Mg-Zr-Hf compound MgZr2Hf (No. 12) | ML-DFT (r2SCAN) | sunlight absorbed by an opaque piece: 36.6 %
Ba3Sb2 (P213) | ML-r2SCAN+rVV10 | net magnetic moment: 0.000 μB/atom
Ba5In4Te4Se7 (Imm2), at 300 K | ML-r2SCAN+rVV10 | median free path (heat carriers): 15.1 nm
amorphous Co65La17Al13Si5 oxide | ML-r2SCAN+rVV10 (remark: a learned potential made the glass) | mean coordination of the cations: 5.06
Cs4GdAu3F16 (cesium gadolinium gold fluoride) (No. 70) | ML-DFT (r2SCAN) | electron mass (along c): 8.1 m_e
Y-Ni-Al compound YNi2Al3 (No. 63) | ML-DFT (r2SCAN) | reflectance (450 nm): 47.8 %
GaPtMn2O6 (gallium platinum manganese oxide) (No. 164) | ML-r2SCAN+U+rVV10 | largest atomic moment: 3.69 μB
FGaSe8Th2Tl4 (No. 2) | ML-r2SCAN+rVV10 | estimated band gap with spin-orbit coupling: 1.40 eV
Y-Mg-Pt-Ag compound Y3Mg3PtAg2 (No. 189) | ML-DFT (r2SCAN) | interband ε2 (0.75 eV): 45.8
Cd2Fe3O8 (P-1), neutral O vacancy, O-rich | ML-r2SCAN+U | change of net moment: 0.06 μB
Ba-Pt-Sn compound Ba2PtSn2 (No. 12) | ML-DFT (r2SCAN) | resistivity times mean free path along worst axis: 84 ×10⁻¹⁶ Ω m²
SrBi2Ta2O9 (strontium bismuth tantalum oxide) (No. 36), K_{Bi} defect | ML-r2SCAN, against HSE06's band edges | defect's deepest level, from the nearer band edge: 1.12 eV
SrZnFeP2 (strontium zinc iron phosphide) (No. 119) | ML-DFT (r2SCAN) | states at the Fermi level: 0.101 per eV per atom
Ta2Hf2InSi (tantalum hafnium indium silicide) (No. 107) | ML-DFT (r2SCAN) | width of hyperbolic range: 0.000 eV
V-Cr-Mn-Ir compound VCrMnIr (No. 216) | ML-DFT (r2SCAN) | mean interband ε2 from 800 to 2500 nm: 30.0
AgGa2S6Te2Y3 (No. 33) | ML-r2SCAN+rVV10 and r2SCAN | highest polar longitudinal frequency: 382 cm-1